K in Au at 450 K
functional: ML-DFT-r2SCAN
Gibbs energy of GB segregation: -1.02 eV

TaAs4S8F in P4mm
functional: ML-DFT-HSE06
high-frequency relative permittivity: 6.03

PdIr2MoP4Te4 in P1, temperature: 300
functional: ML-DFT-r2SCAN
isotropic average of the lattice thermal conductivity tensor at room temperature without isotopic disorder (phonon Boltzmann equation, r2SCAN meta-GGA): 16.2 W/(m K)

Na2BaSiO4 in Pnma, interstitial Si (Si(i)) diffusion, ion charge: 2, path: the easiest
functional: ML-r²SCAN on a learned potential's paths
activation energy for migration: 0.99 eV

AlCr3RhO12 in R-3
functional: ML-r²SCAN+U
remark: without LO-TO splitting
highest phonon wavenumber at q = 0 (without LO–TO splitting): 1040 cm^-1

Ti2CoNiIr2Al2 in P-4m2
functional: ML-DFT-r2SCAN
shear modulus G: 85 GPa

InGa2Sb3 in Cc, Sn on In's site, in the growth that favours it most
functional: ML-r²SCAN+rVV10 with HSE06 band edges
remark: further charges may be stable
formation energy ΔE_f with the Fermi level at the center of the bandgap: 0.28 eV

cubic sodium fluoride (100) on orthorhombic bismuth indate (100)
functional: ML-r²SCAN+rVV10 with HSE06 band edges
valence band step from BiInO3 to NaF: -2.74 eV

Ti6Al2Fe2Ge5Rh7 in P1
functional: ML-DFT-r2SCAN
B_0: 185 GPa

Zr2Ta7Ga6Sb3C4 in Cm, (112) surface
functional: ML-DFT-r2SCAN
electron work function: 4.17 eV

Mg2CoTa2O8 in C2/c
functional: ML-DFT-HSE06
predicted bandgap energy: 4.36 eV

film of CuZn(110) on zinc fluoride (100) (rutile type)
functional: ML-r²SCAN+rVV10
remark: this method failed a lab check
work of separation W_sep: 0.55 J/m²